Estimated by a model fitted to DFT

With ML-predicted r2SCAN+rVV10, we obtain for a film of AlN(11-20) (P6_3mc) on Ca2Ga2O5(010) (Ima2) an interfacial work of separation of 2.5 J m⁻².